At the ML-r²SCAN level, FeAlO$_2$(OH)$_2$ (space group Pmn2$_1$, orthorhombic) shows a maximum thickness-shear electromechanical coupling coefficient k² of 3.4 %.